At the ML-r2SCAN+U level, K2Sn(SH)6 (R-3) shows an electron effective mass of 0.61 electron masses. According to ML-r²SCAN, Y4Si3IrPt4 (P2/c) has a predicted band gap of 0.00 eV. According to ML-r²SCAN, SrMnSiO5(011) surface (P-1) (from the bulk band edges) has an ionization energy of 6.46 eV. At the ML-r2SCAN+D3 level, a-GeAsSe (atomic ratio Ge:As:Se = 4:21:75) (remark: a learned potential made the glass) shows a formation energy of 0.00 eV/atom. At the ML-r²SCAN level, La2YSn2 (P4/mbm) shows a predicted band gap of 0.00 eV. According to ML-r2SCAN+rVV10, cubic TaN(100) with a bcc Cs(100) overlayer (remark: this method failed a lab check) has a work of separation of 0.42 J/m². According to ML-r2SCAN+rVV10, CuZn(110) on Ta-ended Ta2AlC(0001) (211 MAX structure) (remark: this method failed a lab check) has a work of separation of 4.20 J/m². According to ML-r2SCAN+rVV10 with HSE06 band edges, a film of tetragonal MgSiAs2(110) on mullite-type Bi2Al4O9(100) has a valence offset (film less substrate) of 1.98 eV.